Surrogate-model predictions

formula	symmetry	system	functional	remark	result
α-Al2O3	-	phosphorus in place of one aluminum atom beside substitutional beryllium on the aluminum sublattice	ML-estimated HSE06	shallow levels aren't counted	transition level for -1/-3 relative to the VBM 6.5 eV
monoclinic HfO2	P21/c	Cd in place of one Hf atom next to a H atom at an interstitial site	surrogate HSE06	shallow levels aren't counted	thermodynamic -1/-3 level above the valence band 4.65 eV